Estimated by a model fitted to DFT

## P-62m Pd2Ge(11-21) on P63/mmc Ti(0001)
ML-r2SCAN+rVV10 results
work of separation: 4.07 J/m²

## Pm-3m ThTe(110) on Cc Cu2GeSe3(010)
ML-r2SCAN+rVV10 results
remark: this method failed a lab check: work of separation
work of separation: 1.86 J/m²

## Ama2 Sr2SnS4(100) on I4/mmm CsAuCl3(112)
ML-r2SCAN+rVV10 results
work of separation: 0.48 J/m²

## Pm-3m ScPt(111) on Fm-3m Au(110)
ML-r2SCAN+rVV10 results
work of separation: 3.49 J/m²

## Cu2ZnSiS4 (110) deposited on KErS2 (10-11)
ML-r2SCAN+rVV10 results
work of separation: 0.53 J/m²

## MnPt (001) deposited on ZrRh3 (100)
ML-r2SCAN+rVV10 results
work of separation: 5.54 J/m²

## Hf (10-10) deposited on Pt3Ge (101)
ML-r2SCAN+rVV10 results
work of separation: 5.02 J/m²

## LiO (11-20) deposited on YAlO3 (100)
ML-r2SCAN+rVV10 results
work of separation: 1.9 J/m²

## CaSO4 (001) deposited on Na2PtO2 (011)
ML-r2SCAN+rVV10 results
work of separation: 0.46 J/m²

## interface between Hf (0001) and rock salt-type NaCl (001)
ML-r2SCAN+rVV10 results
remark: this method failed a lab check: a work of adhesion's change between two substrates
work of separation: 0.54 J/m²

## interface between Ag (111) and C-ended ζ-Fe2N-type W2C (110)
ML-r2SCAN+rVV10 results
remark: this method has passed no lab check, and failed one on pairs that react
work of separation: 2.14 J/m²

## TaGe2 (0001) deposited on Ru (0001)
ML-r2SCAN+rVV10 results
work of separation: 4.39 J/m²

## Zr3Te (110) deposited on ZrPtGe (100)
ML-r2SCAN+rVV10 results
work of separation: 4.05 J/m²

## NbPd3 (001) deposited on Ho2O2Se (01-11)
ML-r2SCAN+rVV10 results
remark: this method failed a lab check: work of separation
work of separation: 2.13 J/m²

## CoPt (100) deposited on CaO2H2 (0001)
ML-r2SCAN+rVV10 results
remark: this method failed a lab check: work of separation
work of separation: 0.62 J/m²

## Os (10-11) deposited on CaCO3 (10-14)
ML-r2SCAN+rVV10 results
remark: this method failed a lab check: work of separation
work of separation: 0.91 J/m²